Estimated by a model fitted to DFT

Hf₂Ge (211) on a SrMg₂N₂ (0001) substrate; estimated r2SCAN+rVV10 (remark: this method failed a lab check: work of separation); separation work 1.6 J m⁻²
HfB₂ (112̄0) on a PrSF (001) substrate; estimated r2SCAN+rVV10 (remark: this method failed a lab check: work of separation); separation work 1.5 J m⁻²